Machine-learning estimates for real and hypothetical materials (not simulated directly).

ML-r2SCAN+rVV10 with HSE06 band edges predicts that Te2SO7 (010) grown on Mg3Sb2 (10-11) has a valence band step from Mg3Sb2 to Te2SO7 of -4.67 eV. ML-r2SCAN meta-GGA predicts that a (103) slab of Ti-Pd-Zn compound Ti4PdZn in No. 123 has a WF of 4.20 eV.